Within ML-DFT (r2SCAN), HfV2O7 (hafnium pyrovanadate) in C2/c is found to have an estimated band gap of 3.02 eV.

La4Ge6Sb4Te7 in Amm2 was studied in ML-DFT-PBEsol, where its estimated band gap equals 0.00 eV.

Within ML-DFT (r2SCAN), CaMgSe2 in R-3m is found to have an estimated band gap of 2.85 eV.

SrFeB4 in Cmmm was studied in ML-DFT (r2SCAN), where its estimated band gap equals 0.00 eV.

Within ML-DFT (r2SCAN), Ba2TaAl4CO8 in R3c is found to have an estimated band gap of 0.14 eV.

PrTi12Mn2Rh9 in P-1 was studied in ML-DFT (r2SCAN) (remark: 4f levels left out), where its estimated band gap equals 0.00 eV.

Y4RhIr3 in P4/mmm was studied in ML-DFT (r2SCAN), where its estimated band gap equals 0.00 eV.

Within ML-r2SCAN+rVV10, ordered Mg4.5Hg1.5BiP5 in Pna21 is found to have an estimated band gap of 0.83 eV.